Output of a DFT surrogate for possibly hypothetical materials (not first-principles results)

crystal  symmetry  system  method  E_vac − E_VBM [eV]
BaCoOSe  Cm  (11-1) surface, from the bulk band edges  ML-HSE06 hybrid DFT  4.83
Nb2O10Sr5  Cmc2_1  (2 2 1) surface plane, from the bulk band edges  ML-r2SCAN meta-GGA  4.55
Cs2Hf2O6Pb  P2_1  (0 3 1) surface plane, from the bulk band edges  ML-r2SCAN meta-GGA  4.42
Ba8CS6  Cc  (0 1 0) surface plane, from the bulk band edges  ML-r2SCAN meta-GGA  2.80